Values estimated by a neural network for possibly hypothetical materials (not calculations).

| compound | space group | theory | cohesive energy Ec [eV/atom] |
|---|---|---|---|
| NaSr2Y4PaS11 | Cmc2_1 | ML-r2SCAN+rVV10 | 5.57 |
| Mn2NiRh | P4/mmm | ML-DFT-r2SCAN | 4.51 |